crystal  symmetry  case  theory  remark  result
Hf₃Na₇NdS₁₁  Cmce  -  ML-DFT (r2SCAN)  -  electron effective mass 0.98 m₀
BaCo2O6  P63/mcm  (10-10) surface, from the bulk band edges  ML-hybrid DFT (HSE06)  -  valence band maximum below the vacuum level 6.65 eV
monolayer Bi2Se3 on CoSi2(110)  -  -  ML-r2SCAN+rVV10  -  unrelaxed work of separation W_sep 1.50 J/m2
KCo2O4  Pa-3  -  ML-DFT (r2SCAN)  -  formation energy per atom -1.26 eV per atom
Hg2CdIn2Sn6I14Br2Cl8  P-1  -  ML-HSE06+D3  -  formation energy per atom -0.71 eV per atom
Ni2In2F15  P1  -  ML-HSEsol  -  estimated E_g 2.65 eV
amorphous Ge16Te67S17  -  -  ML-r2SCAN+rVV10  a learned potential made the glass  ΔE_f 0.01 eV per atom
amorphous Sb oxynitride with 32% N  -  -  ML-DFT (r2SCAN)  a learned potential made the glass  estimated bandgap with tail states 1.93 eV
Pnma LaYO3(110) on P-3m1 CaMg2Sb2(10-11)  -  -  ML-r2SCAN+rVV10 with HSE06 band edges  -  VBO (LaYO₃ − CaMg₂Sb₂) -3.16 eV
Mg3Ag2  I-43m  -  ML-DFT (r2SCAN)  -  plasma energy ħω_p (r2SCAN) 5.82 eV
a-SiO₂/(Mo,Tc)O_x/a-HfO₂ (Mo:Tc = 75:25 in the interlayer)  -  -  ML-DFT (r2SCAN)  a learned potential made the glass; this method failed a lab check; the HfO2 is largely crystalline  threshold voltage shift -0.226 V
trivanadium heptoxide (V₃O₇)  C2/m  -  ML-DFT (r2SCAN)  -  plasma frequency ω_p 1.19 eV
amorphous Lu₀.₇Y₀.₃O₁.₅/single-layer MoTe₂ stack  -  -  ML-r2SCAN with hybrid band edges  a learned potential made the glass; this method failed a lab check  conduction band offset (Lu₀.₇Y₀.₃O₁.₅ relative to MoTe₂) 2.70 eV
I4/mcm W2B(001) on Fm-3m SrS(100)  -  -  ML-r2SCAN+rVV10 with HSE06 band edges  this method failed a lab check  Φ_Bn 0.25 eV
Fd-3m La2Zr2O7(110) on Fdd2 Au2O3(010), fit 2  -  -  ML-r2SCAN+rVV10  this method failed a lab check  work of separation per unit area 1.40 J/m2
InK₂O₈ScSi₂  P31c  -  ML-DFT (r2SCAN)  -  formation energy per atom -2.80 eV per atom
magnesium (Mg)  P6/mmm  magnesium vacancy (V_Mg) diffusion, path: the easiest  ML-r2SCAN on a learned potential's paths  -  diffusion barrier 0.36 eV
Sc6CoGe2  P-62m  -  ML-DFT (r2SCAN)  -  plasma frequency ω_p 2.13 eV
MgAg on GaN(10-10)  -  -  ML-r2SCAN with HSE06 band edges  this method failed a lab check  Φ_Bn 1.22 eV
Ga₁₄Ge₁₃Ni₃Sr₆  P6/mmm  -  ML-DFT (r2SCAN)  -  resistivity ρ at 300 K 72 uOhm cm
BiCsO₆RaTe  P4₂/mmc  Cs_Bi, in the growth limit that most favours this defect  ML-r2SCAN with HSE06 band edges  further charges may be stable  formation energy with the Fermi level at midgap 1.80 eV
Ca₂FeGe₂(311̄) surface  C2/m  -  ML-DFT (r2SCAN)  -  surface energy 0.87 J/m2
amorphous As45Ge4Te47S4  -  -  ML-r2SCAN+D3  a learned potential made the glass  estimated electronic band gap ignoring tail states 1.07 eV
cubic LiCl(100)/cubic CsPbCl₃(110), coincidence cell 2  -  -  ML-r2SCAN+rVV10  this method failed a lab check  work of separation per unit area 0.21 J/m2